Estimates for ideal, clean interfaces

| formula | method | remark | work of separation [J/m²] |
|---|---|---|---|
| I-4 Zr3Te(100) on Pm-3m SrTiO3(110) | estimated r²SCAN+rVV10 | this method failed a lab check: work of separation | 2.17 |
| hexagonal WB2 (10-12)/cubic TiC (100) interface | estimated r²SCAN+rVV10 | - | 2.53 |
| orthorhombic NiB (010)/cubic LiZn (100) interface | estimated r²SCAN+rVV10 | - | 2.9 |
| tetragonal In (001)/trigonal SiO2 (01-11) interface | estimated r²SCAN+rVV10 | this method failed a lab check: work of separation | 0.96 |